Surrogate-model predictions

ML-predicted r²SCAN+rVV10 gives cubic LiCl(100) grown on tetragonal Ba2ZnN2(001) a separation work of 0.43 J/m2.

ML-predicted r²SCAN+rVV10 predicts that tetragonal Nb3B2(100) grown on monoclinic TaS3(10-2) has a separation work of 2.61 J/m2.